crystal, symmetry, case, theory, remark, result
FeTe4Ti2, "P-3m1, No. 164", -, ML-r2SCAN, -, predicted electronic band gap 0.00 eV
WNi4 on F-terminated diamond(111), -, -, ML-r2SCAN with HSE06 band edges, this method failed a lab check, barrier height Φ_Bn 0.91 eV
MgTi6Se6S6, Immm, -, ML-r2SCAN, -, predicted electronic band gap 0.00 eV
ordered Bi2Sn0.5Si2.5O9, "Pm, No. 6", -, ML-HSE06, -, clamped-ion dielectric permittivity ε(∞) 3.31
GaHf4N9Zr5(010) surface, "Pm, No. 6", -, ML-r2SCAN+rVV10, -, vacuum work function 2.64 eV
O3Sc2, "R-3c, No. 167", Zn interstitial (Zn_i), "an ML model of the study of a defect (r2SCAN, against HSE06's band edges)", further charges may be stable, "E_form (mid-gap Fermi level, growth conditions favoring the defect) 1.66 eV"
Ba2TiSiP4, I-42d, P on Si's site, ML-HSE06, further charges may be stable, transition level ε(+/0) measured from the VBM 1.22 eV
Cs2Li2CdP2, R-3m, -, ML-HSE06, -, predicted electronic band gap 1.63 eV